These calculated values have been blurred a little, so none is exact

approximate HSE06 run on sapphire (Al2O3), nearest-neighbor pair of magnesium on the aluminum site and a gallium atom occupying an aluminum site finished: stabilization energy of the pair in Ga_Al(+1) + Mg_Al(+1) → Ga_Al–Mg_Al(+2) = 0.13 eV
approximate HSE06 run on monoclinic ZrO2, one H atom in an interstitial position in the first coordination shell of the Hf-on-Zr substitution finished: thermodynamic +1/-1 level above the valence band = 4.01 eV